# Values estimated by a neural network for real and hypothetical materials (not first-principles results)

* monoclinic Ti₈Be₄Nb₂C₁₁ (No. 12): ML-r²SCAN bulk resistivity at room temperature 20 μΩ-cm
* monoclinic Sr₂Ni₂Zn₃ (No. 12): ML-r²SCAN bulk resistivity at room temperature 23 μΩ-cm
* hexagonal Sc₂Cr₁₄Cu₈AgSn₇ (No. 194): ML-PBEsol bulk resistivity at room temperature 124 μΩ-cm
* rhombohedral Sc₃Zn₄Ga₂Si₃ (No. 160): ML-PBEsol bulk resistivity at room temperature 21 μΩ-cm